Properties predicted by machine learning for real and hypothetical materials:

crystal	space group	theory	result
Fm-3m CeO2(110) on Fm-3m PbTe(100)	-	ML-r2SCAN+rVV10 with HSE06 band edges	conduction band offset E_c(CeO2) − E_c(PbTe) 0.36 eV
Ba6YSe4BrCl6	Cm, No. 8	ML-r2SCAN+rVV10	energy of the next conduction band above the lowest one 0.18 eV